Task: estimate the ML-r²SCAN+rVV10 result for a (110)-oriented Bi2ZnK4 surface (C222_1) (from the bulk band edges).
Answer: ionization potential 2.58 eV

Task: estimate the ML-r2SCAN result for a (311)-oriented potassium hexafluorotitanate surface (Cmce) (from the bulk band edges).
Answer: ionization potential 9.14 eV